Estimated by a model fitted to DFT

Task: estimate the estimated r2SCAN+rVV10 result for Fm-3m Co2MnGe(110)/Cmmm BiTi8O7(010).
Answer: work of separation 2.55 J/m²

Q: What does estimated r2SCAN+rVV10 give for I4/mcm CoSn2(101)/C2/c LaNbO4(110) (remark: this method failed a lab check: work of separation)?
A: The work of separation is 0.55 J/m².